The following values are all machine-learning estimates of the named functional's results, rather than calculations or measurements. Some random noise has been added.

The surrogate DFT-HSE06 binding energy of the complex for neutral defects (isolated defects minus complex) for the complex formed by interstitial Cu and interstitial Fe in zinc-blende ZnS is 0.2 eV.
The surrogate r2SCAN+rVV10 film-substrate work of separation (including relaxation, with the impurity remaining on the surface where it is more stable) for the interface between Sn (100) and Sc-ended ScB2 (0001) (aluminium diboride type) containing B at a coverage of 1 ML (remark: this method has passed no lab check, and failed one on pairs that react) is 1.8 J m-2.
The entry for the Mo interstitial paired with the O interstitial in diamond-cubic germanium records the surrogate DFT-HSE06 binding energy (positive if they attract) (between neutral defects) as about 0.37 eV.
The pairing energy (neutral pair from neutral constituents, positive if bound) obtained with surrogate DFT-HSE06 for a F–Zn defect pair (F_{Si}–Zn_{i}) in zinc-blende SiGe (modeled as an ordered alloy) is 3.5 eV.
Surrogate DFT-HSE06 binding energy (positive if they attract) (between neutral defects) for a complex of substitutional Mg on the Ge site and substitutional Na on the Ge site in zinc-blende Si0.5Ge0.5 (ordered alloy): about 1.1 eV.
The surrogate r2SCAN+rVV10 data give the relaxed work of separation for the Ir (111)/SrO (110) (rock salt type) junction incorporating 8.9 F atoms per square nanometre (remark: this method failed a lab check: a work of adhesion's change between two substrates) as 1.8 J m-2.
The surrogate DFT-HSE06 data give the pair binding energy for neutral defects (energy cost of separating the pair) for the scandium interstitial complexed with the vanadium interstitial in GaP as 1.03 eV.
The surrogate DFT-r2SCAN best-site segregation energy (interface minus semiconductor interior) for the Bi-on-Si substitution at the ErBi/Si (111) interface (remark: an idealized interface) is -1.4 eV.
In this work, the E_bind (positive means attraction) for neutral pair from neutral constituents for a defect pair of a zinc atom occupying an yttrium lattice site and copper at an interstitial site in C-type yttria at the surrogate DFT-HSE06 level is about 5.16 eV.
Estimated binding energy (positive if they attract) (between neutral defects) for a V_O-Na_Hf pair in hafnium oxide (HfO2) (Pca21, No. 29) (surrogate DFT-HSE06): 6.9 eV.
What does surrogate DFT-HSE06 give for the binding energy (positive if they attract) (between neutral defects) of interstitial Al next to interstitial Pt in diamond-cubic Ge (Fd-3m)? 1.70 eV.
Surrogate DFT-HSE06 puts the stepwise interstitial binding energy for an interstitial Ag atom trapped by a complex of one vacancy and three Te on adjoining lattice sites in diamond cubic Si (Fd-3m) (remark: all defects neutral) at about 2.01 eV.
[surrogate DFT-r2SCAN] The solute segregation energy (energy with the dopant at its preferred interface site less that with it in the semiconductor) for Ti2AlN on Si (001) with Bi on the Si sublattice at the interface (remark: an idealized interface) is about -1.0 eV.
